Estimates from a network trained on simulations for known or invented materials:

Within ML-r²SCAN, the (100) surface of CaNi4C4 [I4/m] is found to have a γ_surf of 1.4 J m⁻².

tetragonal ordered Rb0.5K0.5CaSb [P4mm, tetragonal] was studied in ML-r2SCAN+rVV10, where its estimated VBM–CBM gap equals 2.0 eV.

Within ML-r2SCAN+rVV10 with HSE06 band edges, Al(111) on NaCl(110) (rock salt structure) is found to have an n-type Schottky barrier height of 2.4 eV.

the Pb (111)/BiOCl (001) (matlockite type) interface was studied in ML-r2SCAN+rVV10 with HSE06 band edges, where its n-type Schottky barrier height equals -0.1 eV.

The (211) surface of Ti3Al [Pm-3n] was studied in ML-PBEsol, where its work function Φ equals 3.9 eV.

the (10-10) hexagonal Y2InAl3O9 surface [P63cm, hexagonal] was studied in ML-r²SCAN, where its γ_surf equals 1.3 J m⁻².

Within ML-HSE06, Ba4Co3Sb2O13 [I-4c2] is found to have an estimated VBM–CBM gap of 1.6 eV.

Within ML-r2SCAN+rVV10, La-Se-As-S glass (36 at.% Se, 10 at.% As and 10 at.% S, balance La) (remark: a learned potential made the glass) is found to have a formation energy per atom of -1.9 eV/atom.

Within ML-r2SCAN+rVV10, monoclinic Zn2HfO4 [C2/m, monoclinic] is found to have an estimated VBM–CBM gap of 3.2 eV.

Within ML-r²SCAN, Ag3Sr on amorphous Al2O3 (remark: a learned potential made the glass; this method failed a lab check) is found to have a metal gate effective work function of 3.4 eV.

the (001) lambda-LaBO3 surface (from the bulk band edges) was studied in ML-r²SCAN, where its E_vac − E_VBM equals 5.3 eV.

Within ML-r²SCAN, the (110) triclinic Zn2Cd2WSO10 surface [P-1, triclinic] is found to have an E_vac − E_VBM of 7.0 eV.

rhombohedral KSr7Bi3Te3 [R3, rhombohedral] was studied in ML-HSE06, where its estimated VBM–CBM gap equals 1.8 eV.

hexagonal ScTa8W4N16 [P6/mmm, hexagonal] was studied in ML-r²SCAN, where its shear modulus equals 190 GPa.

the (10-10) hexagonal Al3TaN4 surface [P63mc, hexagonal] was studied in ML-r²SCAN, where its E_vac − E_VBM equals 3.9 eV.

monoclinic FeZn(SeO3)2 [P21/c, monoclinic] was studied in ML-r²SCAN, where its m_h* equals 27 mₑ.

Within ML-r2SCAN+U, Zn3V2O8 [P-1] (remark: without LO-TO splitting) is found to have a highest Γ-point phonon frequency of 930 cm⁻¹.

orthorhombic BaSr4CaTe6 [Immm, orthorhombic] was studied in ML-r2SCAN+rVV10 (remark: without LO-TO splitting), where its highest Γ-point phonon frequency equals 162 cm⁻¹.

Within ML-r²SCAN, the (110) surface of NiF2 [Pbcn] is found to have an E_vac − E_VBM of 7.2 eV.

orthorhombic Ga4SbS8 [C2221, orthorhombic] was studied in ML-r²SCAN, where its free-carrier plasma frequency equals 1.0 eV.

Within ML-r²SCAN, Ba-doped Mo at 500 K is found to have a ΔG_seg (bulk → GB) of -2.6 eV.

amorphous As59Si7Sb34 was studied in an ML model of a learned potential, where its ρ equals 5.2 g/cm3.

Within ML-r2SCAN+rVV10 with HSE06 band edges, the NiAl (110)/PbF2 (110) (fluorite type) interface is found to have an n-type Schottky barrier height of 2.1 eV.

tin niobium zinc oxide glass (Sn0.68Nb0.25Zn0.07O2.055) was studied in ML-r²SCAN (remark: a learned potential made the glass), where its DC dielectric constant equals 16.